Crystal & Symmetry & Case & Method & Remark & Result \\
\hline
bilayer YI3 & - & - & ML-r2SCAN+rVV10 & this method failed a lab check & work of separation 0.171 J/m² \\
MnTe2C2SeS & C2/c & - & ML-HSE & - & electronic permittivity 7.64 \\
lead-indium-tin-arsenic metallic glass (36 at.% Pb, 31 at.% In, 22 at.% Sn and 11 at.% As) & - & - & ML-r2SCAN+rVV10 & a learned potential made the glass & formation energy 0.01 eV/atom \\
Sn(100)/MoO2(010) interface & - & - & ML-r2SCAN+rVV10 & this method failed a lab check & work of separation 0.62 J/m² \\
NiSnO3 & P-3 & - & ML-r2SCANh & - & static permittivity 10.5 \\
FeInMn3Li4B3S12 & P-1 & - & ML-r2SCAN+U, with HSE06's ε∞ & - & static permittivity 9.5 \\
La3GeTe2 & Immm & V_Te^{0} defect, Te-rich conditions & ML-r2SCAN+rVV10 & - & defect formation energy 4.59 eV \\
Rh3Se8 on top of Si(110), with In segregated at the interface & - & - & ML-r²SCAN & - & interface energy 0.45 J/m² \\
Mg2Ca2GeSi & P4mm & Li_Ca defect & ML-HSE & further charges may be stable & transition level above valence band (0/-1) 0.00 eV \\
Cu3GaIn2Ti2S8 & I-42d & V_Cu defect, at the defect's most favorable μ limit & ML-r2SCAN with HSE06 band edges & further charges may be stable & formation energy with Fermi level in mid gap 0.03 eV \\
P in Ni at 650 K & - & - & ML-r²SCAN & - & free energy of segregation to grain boundaries -1.03 eV \\
Cu6KP2 & Cm & - & ML-r²SCAN & without LO-TO splitting & top optical phonon 359 cm⁻¹ \\